Machine-learning estimates, not calculations

crystal, case, method, Eb (isolated defects minus complex) for K_{Al}⁺ + Y_{Al}⁰ → (K_{Al}–Y_{Al})⁺ [eV]
alpha-Al2O3, K-Y pair (K_{Al}–Y_{Al}), ML-estimated HSE06, 0.52